tetragonal BaSrGeO$_4$ (space group #107) by ML-HSE06 → estimated energy gap 4.2 eV
orthorhombic Sr$_2$NbAsO$_7$ (space group #33) by ML-HSE06 → estimated energy gap 4.9 eV
monoclinic Dy$_2$Be$_5$N$_2$O$_5$ (space group #5) by ML-GW (G0W0@r²SCAN) (remark: 4f levels left out) → estimated energy gap 5.1 eV
HgGa2Se2 (space group R-3m) by ML-GW (G0W0@r²SCAN) → estimated energy gap 2.2 eV
orthorhombic CdZn$_2$Te$_2$Se (space group #36) by ML-HSE06 → estimated energy gap 2.0 eV
triclinic Ca$_5$Sc$_2$Te$_2$Se$_4$S$_2$ (space group #1) by ML-HSE06 → estimated energy gap 1.9 eV
orthorhombic HfV$_2$WO$_{10}$ (space group #31) by ML-HSE06 → estimated energy gap 3.9 eV
triclinic Ti$_2$Ge$_3$SiF$_{18}$ (space group #2) by ML-HSE06 → estimated energy gap 4.9 eV
triclinic Na$_8$Al$_6$H$_2$Si$_6$O$_{27}$ (space group #1) by ML-PBE0 → estimated energy gap 6.2 eV
monoclinic CH$_5$NaO$_6$P$_2$ (space group #14) by ML-HSE06 → estimated energy gap 7.7 eV
monoclinic CaAl$_4$O$_7$ (space group #15) by ML-HSE06 → estimated energy gap 5.8 eV
BaPdF6 (space group R-3m) by ML-HSE06 → estimated energy gap 4.3 eV
CsKBi6O10 (space group C2) by ML-HSEsol → estimated energy gap 3.2 eV
orthorhombic Ag$_3$SbTe$_3$ (space group #62) by ML-DD-r²SCANH with spin-orbit coupling → estimated energy gap 0.9 eV
triclinic AuGe$_{12}$Si$_{16}$P$_3$ (space group #1) by ML-HSE06 → estimated energy gap 0.3 eV
monoclinic La$_5$AsP$_3$ (space group #8) by ML-HSE06 → estimated energy gap 0.0 eV
monoclinic TlGaO$_2$(OH)$_2$ (space group #8) by ML-HSE06 → estimated energy gap 2.6 eV
Ag2ZnGeSe4 (space group Pc) by ML-DD-r²SCANH with spin-orbit coupling → estimated energy gap 1.6 eV
monoclinic GaBr$_3$ (space group #14) by ML-HSE06 → estimated energy gap 4.3 eV
Ca4PCl5 (space group C2/m) by ML-HSE06 → estimated energy gap 2.8 eV
NaFeBO3 (space group P63) by ML-HSE06 → estimated energy gap 3.2 eV
tetragonal Rb$_2$Ag$_2$SnSe$_3$Po (space group #105) by ML-HSE06 → estimated energy gap 1.1 eV
monoclinic CaNb$_{15}$C$_8$ (space group #8) by ML-HSE06 → estimated energy gap 0.0 eV
BaPd2Se3 (space group P2/c) by ML-G0W0 with spin-orbit coupling → estimated energy gap 1.1 eV
DyICl2 (space group C2/m) by ML-HSE06 (remark: 4f levels left out) → estimated energy gap 4.5 eV
tetragonal BeNb$_2$GaCuSe$_{13}$ (space group #122) by ML-HSE06 → estimated energy gap 1.6 eV
triclinic Ag$_2$BaSiS$_4$ (space group #2) by ML-HSE06+D3 → estimated energy gap 2.6 eV
rhombohedral CdTiO$_3$ (space group #161) by ML-G0W0 with spin-orbit coupling → estimated energy gap 4.3 eV
Ti5Te6Se2 (space group Cm) by ML-HSE06 → estimated energy gap 0.0 eV
beta-HfNI by ML-HSE06 → estimated energy gap 1.7 eV
trigonal CsCaScF$_6$ (space group #163) by ML-HSE06 → estimated energy gap 9.1 eV
NaZrAlZn2Te4S2 (space group P21/c) by ML-G0W0 with spin-orbit coupling → estimated energy gap 1.4 eV